Machine-learning estimates, not calculations

Task: estimate the ML-predicted r2SCAN+rVV10 result for a cubic Xe (111)/paraelectric BaAl₂O₄ (0001) junction.
Answer: work of separation W_sep 0.16 J/m²

Task: estimate the ML-predicted r2SCAN+rVV10 result for a cubic Cu₃Au (110)/hexagonal CuS (0001) junction.
Answer: work of separation W_sep 1.86 J/m²

Q: What does ML-predicted r2SCAN+rVV10 give for a TaN (101̄0) [P6̄m2]/orthorhombic Li₂PdO₂ (001) junction (remark: this method failed a lab check: work of separation)?
A: The work of separation W_sep is 0.65 J/m².

Q: What does ML-predicted r2SCAN+rVV10 give for a pyrite-type PdSb₂ (110)/hexagonal Nb₃Te₄ (101̄0) junction?
A: The work of separation W_sep is 1.22 J/m².

Task: estimate the ML-predicted r2SCAN+rVV10 result for a hexagonal Re (0001)/hexagonal Tb (0001) junction.
Answer: work of separation W_sep 3.68 J/m²

Q: What does ML-predicted r2SCAN+rVV10 give for an antiperovskite Ti₃InN (111)/β-Ta₂N (0001) junction?
A: The work of separation W_sep is 5.07 J/m².

Q: What does ML-predicted r2SCAN+rVV10 give for a cubic FeNi₃ (110)/hexagonal V₂AlC (0001) junction?
A: The work of separation W_sep is 5.39 J/m².

Task: estimate the ML-predicted r2SCAN+rVV10 result for R-3m KSmS2(0001) on C2/m ZnV2O6(201).
Answer: work of separation W_sep 0.4 J/m²

Task: estimate the ML-predicted r2SCAN+rVV10 result for a C15 ScNi₂ (111)/hexagonal TiB₂ (0001) junction.
Answer: work of separation W_sep 5.4 J/m²

Q: What does ML-predicted r2SCAN+rVV10 give for a tetragonal PdS (001)/cubic BaSnO₃ (100) junction?
A: The work of separation W_sep is 1.24 J/m².

Q: What does ML-predicted r2SCAN+rVV10 give for the YTaO₄ (1̄11) (M′-fergusonite type)/RuAl (110) interface (remark: this method failed a lab check: a work of adhesion's change between two substrates)?
A: The work of separation W_sep is 1.19 J/m².

Q: What does ML-predicted r2SCAN+rVV10 give for a fluorite-type PtIn₂ (111)/tetragonal PdHg (101) junction?
A: The work of separation W_sep is 1.68 J/m².

Q: What does ML-predicted r2SCAN+rVV10 give for a rhombohedral ZnSnO₃ (112̄0)/α-SrTa₂O₆ (100) junction?
A: The work of separation W_sep is 1.57 J/m².

Task: estimate the ML-predicted r2SCAN+rVV10 result for the Si-terminated V₃Si (111) (A15 type)/Au (001) interface (remark: this method has passed no lab check, and failed one on pairs that react).
Answer: work of separation W_sep 3.25 J/m²

Task: estimate the ML-predicted r2SCAN+rVV10 result for a bcc Mo (110)/orthorhombic CsS (010) junction (remark: this method failed a lab check: work of separation).
Answer: work of separation W_sep 1.42 J/m²

Task: estimate the ML-predicted r2SCAN+rVV10 result for P63mc AlN(10-10) on Immm LiC(101).
Answer: work of separation W_sep 1.55 J/m²

Q: What does ML-predicted r2SCAN+rVV10 give for a tetragonal TaMoN (001)/B₂₇-TiB (210) junction?
A: The work of separation W_sep is 3.85 J/m².

Task: estimate the ML-predicted r2SCAN+rVV10 result for a hexagonal NbAu₂ (101̄0)/C15 ZrW₂ (110) junction.
Answer: work of separation W_sep 5.6 J/m²

Q: What does ML-predicted r2SCAN+rVV10 give for Pnnm In4Se3(100) on Immm K2PtS2(001)?
A: The work of separation W_sep is 0.42 J/m².

Q: What does ML-predicted r2SCAN+rVV10 give for a half-Heusler YNiSb (110)/orthorhombic P (010) junction?
A: The work of separation W_sep is 1.19 J/m².

Q: What does ML-predicted r2SCAN+rVV10 give for a hexagonal Nb₃S₄ (101̄0)/antifluorite Ir₂P (110) junction?
A: The work of separation W_sep is 2.14 J/m².

Q: What does ML-predicted r2SCAN+rVV10 give for a tetragonal Ni₃P (110)/rhombohedral Ni₃Se₂ (101̄1) junction?
A: The work of separation W_sep is 1.69 J/m².

Q: What does ML-predicted r2SCAN+rVV10 give for a cubic ThN (100)/cubic FeNi₃ (110) junction?
A: The work of separation W_sep is 2.93 J/m².

Q: What does ML-predicted r2SCAN+rVV10 give for an orthorhombic ScGe (111)/body-centered tetragonal In (110) junction?
A: The work of separation W_sep is 1.27 J/m².